These notes report only estimates from a machine-learned model of what the named methods would give, not calculations or measurements. Some random noise has been added.

As for the VN/Si(111) heterointerface hosting one H atom in an interstitial position (remark: an idealized interface), the segregation energy per dopant atom with ML-predicted r2SCAN comes out at -0.6 eV.
System: one Ge atom in place of a host Si atom placed at the Y5Sn3 (relaxed from COD 1527516)-on-Si(001) interface (remark: an idealized interface); functional: ML-predicted r2SCAN; interfacial dopant segregation energy: about 0.0 eV.
For the minimum segregation energy (interface minus semiconductor interior, at the most favourable site) for Se on a host lattice site at the plane of contact between Sr (fcc) and Si(111) (remark: an idealized interface), the ML-predicted r2SCAN value is about -2.60 eV.
Next is an extra Al atom between lattice sites sitting between the Yb film and the Ge(110) surface (remark: an idealized interface), where ML-predicted r2SCAN puts the interfacial segregation energy at about -3.0 eV.
With the ML-predicted r2SCAN functional, the interface segregation energy (referenced to the dopant inside the semiconductor, negative if the best interface site attracts it) for the As-on-Si substitution at the interface that Si(001) forms with Zr6FeAl2 (remark: an idealized interface) works out to -1.2 eV.
Our ML-predicted r2SCAN estimate of the best-site segregation energy for Mg substituting for Si at the LaGe/Si(110) interface (remark: an idealized interface) is -3.1 eV.
Entry for an interface between MoNi4 and Si(111) containing the W_i defect (remark: an idealized interface): ML-predicted r2SCAN minimum segregation energy (interface minus semiconductor interior, at the most favourable site) = about -3.0 eV.
This section concerns the Hf interstitial at the junction of PdGa (relaxed from COD 8103055) and Si(111) (remark: an idealized interface), whose dopant segregation energy in ML-predicted r2SCAN is about -2.1 eV.
In this work, the segregation energy (energy change on moving the dopant from inside the semiconductor to its most stable interface site) for the Ag_i defect in the interfacial region of Hf3Ge2/Si(001) (remark: an idealized interface) at the ML-predicted r2SCAN level is -1.6 eV.
The predicted segregation energy (energy change on moving the dopant from inside the semiconductor to its most stable interface site) for an extra Ru atom between lattice sites at the plane of contact between CuAl2 (relaxed from COD 9012196) and Ge(110) (remark: an idealized interface), using ML-predicted r2SCAN, is -3.66 eV.
With the ML-predicted r2SCAN functional, the segregation energy (final minus initial energy as the dopant leaves the semiconductor interior for the best interface site) for Zn on a host lattice site at the interface of Si(110) with an overlayer of Pb (fcc) (remark: an idealized interface) works out to about -1.9 eV.
We report the ML-predicted r2SCAN segregation energy (negative when the best interface site is more stable than a site inside the semiconductor) for an interface between YGe (CrB type) and Ge(001) containing an extra Cl atom between lattice sites (remark: an idealized interface) as -3.10 eV.
At the ML-predicted r2SCAN level, the segregation energy for a single Cl interstitial at the plane of contact between Zr2Ni (relaxed from COD 1539772) and SiGe(001) (remark: an idealized interface) is -3.5 eV.
[ML-predicted r2SCAN] The solute segregation energy (energy with the dopant at its preferred interface site less that with it in the semiconductor) for a single Fe interstitial at the buried interface of Au-covered Ge(111) (remark: an idealized interface) is -1.8 eV.
The ML-predicted r2SCAN data give the dopant segregation energy (best interface site relative to the semiconductor interior, negative if the interface is preferred) for a single C atom replacing Si at the plane of contact between Ca2N and Si(111) (remark: an idealized interface) as -0.7 eV.
With ML-predicted r2SCAN, the best-site segregation energy for P at a site normally held by Si sitting between the EuSi2 (ThSi2 type) film and the Si(110) surface (remark: an idealized interface) is -1.4 eV.
